Machine-learning estimates (not simulated directly).

Within ML-r2SCAN meta-GGA, Cs2Lu9Cu4C2O21 in P21 (remark: without LO-TO splitting) is found to have a highest Γ-point phonon frequency of 1602 cm-1.
NiAg2HfO4 in P-3m1, No. 164 was studied in ML-r2SCAN meta-GGA (remark: without LO-TO splitting), where its highest Γ-point phonon frequency equals 681 cm-1.
Within ML-r2SCAN meta-GGA, CaGd3V2GeO12 in C2/c (remark: without LO-TO splitting) is found to have a highest Γ-point phonon frequency of 832 cm-1.
Within ML-r2SCAN+rVV10, RbLuTe2 in R-3m, No. 166 (remark: without LO-TO splitting) is found to have a highest Γ-point phonon frequency of 150 cm-1.
Li2Ca3Al2F14 in I213 was studied in ML-r2SCAN meta-GGA (remark: without LO-TO splitting), where its highest Γ-point phonon frequency equals 664 cm-1.
Within ML-r2SCAN meta-GGA, Yb7CdI2Br14 in P-421m, No. 113 (remark: without LO-TO splitting) is found to have a highest Γ-point phonon frequency of 175 cm-1.
YSrO3 in P21/m was studied in ML-r2SCAN+U (remark: without LO-TO splitting), where its highest Γ-point phonon frequency equals 761 cm-1.
Within ML-r2SCAN meta-GGA, Na3MoO4(OH)2 in P21/m, No. 11 (remark: without LO-TO splitting) is found to have a highest Γ-point phonon frequency of 3734 cm-1.
CdMnCr4S8 in F-43m was studied in ML-r2SCAN meta-GGA (remark: without LO-TO splitting), where its highest Γ-point phonon frequency equals 377 cm-1.
Within ML-r2SCAN meta-GGA, Sr2InAl3O8 in R3m (remark: without LO-TO splitting) is found to have a highest Γ-point phonon frequency of 870 cm-1.
Mg3TeO2 in Cc was studied in ML-r2SCAN+rVV10 (remark: without LO-TO splitting), where its highest Γ-point phonon frequency equals 553 cm-1.
La2Ga4Ni3O12 in C2 was studied in ML-r2SCANh (remark: without LO-TO splitting), where its highest Γ-point phonon frequency equals 749 cm-1.
BaHg3Po4 in I-42m was studied in ML-r2SCAN meta-GGA (remark: without LO-TO splitting), where its highest Γ-point phonon frequency equals 132 cm-1.
Within ML-r2SCAN meta-GGA, RbPaNpO6 in Imma, No. 74 (remark: without LO-TO splitting) is found to have a highest Γ-point phonon frequency of 802 cm-1.
Within ML-r2SCAN+rVV10, Lu3AsTeSe2 in Cm, No. 8 (remark: without LO-TO splitting) is found to have a highest Γ-point phonon frequency of 212 cm-1.
Within ML-r2SCAN meta-GGA, BeCdSn2Sb4 in I-4 (remark: without LO-TO splitting) is found to have a highest Γ-point phonon frequency of 435 cm-1.
TiGa2 in Cmmm, No. 65 was studied in ML-r2SCAN meta-GGA (remark: without LO-TO splitting), where its highest Γ-point phonon frequency equals 282 cm-1.
BaInAsS4 in P4/nbm, No. 125 was studied in ML-r2SCAN+rVV10 (remark: without LO-TO splitting), where its highest Γ-point phonon frequency equals 392 cm-1.
Within ML-r2SCAN meta-GGA, ScRuTe in Cm, No. 8 (remark: without LO-TO splitting) is found to have a highest Γ-point phonon frequency of 252 cm-1.
Within ML-r2SCAN meta-GGA, CaTiV2O8 in P21 (remark: without LO-TO splitting) is found to have a highest Γ-point phonon frequency of 993 cm-1.
Within ML-r2SCAN+U, NaAcCoWO6 in P21, No. 4 (remark: without LO-TO splitting) is found to have a highest Γ-point phonon frequency of 844 cm-1.
RaFe4O7 in Pmn21, No. 31 was studied in ML-r2SCAN meta-GGA (remark: without LO-TO splitting), where its highest Γ-point phonon frequency equals 802 cm-1.
SrPO3F·2H2O in P-1, No. 2 was studied in ML-r2SCAN+rVV10 (remark: without LO-TO splitting), where its highest Γ-point phonon frequency equals 3650 cm-1.
Within ML-r2SCAN meta-GGA, Y2Fe3Ni in I422 (remark: without LO-TO splitting) is found to have a highest Γ-point phonon frequency of 259 cm-1.
CaRuO4 in I41/a, No. 88 was studied in ML-r2SCAN meta-GGA (remark: without LO-TO splitting), where its highest Γ-point phonon frequency equals 833 cm-1.
Ba2Sr5ZnBiSb2As2 in C2/c, No. 15 was studied in ML-r2SCAN+rVV10 (remark: without LO-TO splitting), where its highest Γ-point phonon frequency equals 209 cm-1.
MgAu2F8 in I4/m, No. 87 was studied in ML-r2SCAN meta-GGA (remark: without LO-TO splitting), where its highest Γ-point phonon frequency equals 625 cm-1.
Within ML-r2SCAN meta-GGA, Al3Cu2HgSe2 in C2, No. 5 (remark: without LO-TO splitting) is found to have a highest Γ-point phonon frequency of 372 cm-1.
Cs2GeF6 in P-3m1, No. 164 was studied in ML-r2SCAN meta-GGA (remark: without LO-TO splitting), where its highest Γ-point phonon frequency equals 593 cm-1.
Within ML-r2SCAN meta-GGA, LiMg9Mn2H21 in P63/mmc, No. 194 (remark: without LO-TO splitting) is found to have a highest Γ-point phonon frequency of 1849 cm-1.
Within ML-PBEsol+U, Ba2LaCu3O6 in P4/mmm, No. 123 (remark: without LO-TO splitting) is found to have a highest Γ-point phonon frequency of 610 cm-1.
Within ML-r2SCAN+rVV10, HgO in P3221 (remark: without LO-TO splitting) is found to have a highest Γ-point phonon frequency of 609 cm-1.